Rough figures, taken from calculations and perturbed at random

approximate HSE06 predicts that Be on Ga's site next to a vacancy of Ga in β-Ga2O3 (remark: Be_Ga–v_Ga(0) can rearrange into a lower defect; Be_Ga–v_Ga can rearrange into a lower defect; v_Ga(+1) can rearrange into a lower defect; the host may rearrange around v_Ga(+1); v_Ga can rearrange into a lower defect) has a defect-pair binding energy for Be_Ga(-1) + v_Ga(+1) → Be_Ga–v_Ga(0) of -0.28 eV.